compound & symmetry & theory & result \\
\hline
Ni2Co13 & P-1, #2 & ML-DFT (r2SCAN) & elastic stiffness constant C33 344 GPa \\
Li2SeO4 & Fddd, #70 & ML-DFT (r2SCAN) & largest phonon DOS gap 302 cm^-1 \\
YNbO4 & C2/c, #15 & ML-DFT (r2SCAN) & Poisson's ratio (μ) 0.313 \\
SrLa2Co4Ga2 & C2/m & ML-DFT (r2SCAN) & elastic stiffness constant C44 27.2 GPa \\